Neural-network predictions

Within ML-r²SCAN+U, rhombohedral BaNi3O14Se2W (space group R-3) is found to have an electron effective mass of 6 m₀.

Within ML-r2SCAN, triclinic KO8RuV2 (space group P-1) is found to have an electron effective mass of 4 m₀.

Within ML-HSE06 with spin-orbit coupling where it matters, monoclinic Al3CuO6 (space group P2_1/c) is found to have an electron effective mass of 4 m₀.

trigonal Ag2BeSe4Si (space group P3) was studied in ML-r2SCAN, where its electron effective mass equals 0.20 m₀.

Within ML-r²SCAN+rVV10, monoclinic Cd5Mg5S6Te4 (space group P2_1/c) is found to have an electron effective mass of 0.22 m₀.

Within ML-r2SCAN, triclinic Cu2Hf2O5 (space group P-1) is found to have an electron effective mass of 1.0 m₀.

Within ML-r2SCAN, orthorhombic S3SnTlY (space group Cmcm) is found to have an electron effective mass of 0.5 m₀.

Within ML-r2SCAN, Pb2Ti3Ga4O18 (space group P21/c) is found to have an electron effective mass of 1.9 m₀.

Within ML-r2SCAN, orthorhombic O5Sr2TmY (space group Cmc2_1) is found to have an electron effective mass of 0.6 m₀.

Within ML-r2SCAN, orthorhombic Nb2O11S3 (space group P2_12_12) is found to have an electron effective mass of 4 m₀.

Within ML-r2SCAN, monoclinic BaGe3O10Y2 (space group P2_1/m) is found to have an electron effective mass of 0.5 m₀.

triclinic FeGe4Mo5O30Sr10 (space group P-1) was studied in ML-r²SCAN+U, where its electron effective mass equals 3 m₀.

Within ML-r2SCAN, monoclinic F8Pd2Sr (space group C2/m) is found to have an electron effective mass of 3 m₀.

Within ML-r²SCAN+rVV10, monoclinic GdH7C5ICl4 (space group Cc) is found to have an electron effective mass of 43 m₀.

Within ML-r2SCAN, Te2O(SO4) (space group P-421c) is found to have an electron effective mass of 1.2 m₀.

Within ML-r²SCAN+U, orthorhombic CuO5Sr2Ti (space group Ima2) is found to have an electron effective mass of 2.0 m₀.